Approximate values from a learned model for materials that may not exist (not calculations):

When monoclinic AgSeO4·3H2O (space group Cc, No. 9) is calculated with ML-r2SCAN+rVV10, the estimated Eg is 1.13 eV.
We ran ML-r2SCAN with HSE06's shift on amorphous B52Si35Al13 oxide (remark: a learned potential made the glass; this method failed a lab check) and found that its estimated Tauc gap energy ET is 7.67 eV.
When hexagonal SnZrMg14 (space group P-6m2, No. 187) is calculated with ML-r²SCAN, the ΔEf is 0.00 eV/atom.
When HfN on top of InAlAs2(001) is calculated with ML-r2SCAN with HSE06 band edges (remark: this method failed a lab check), the n-type SBH is 0.64 eV.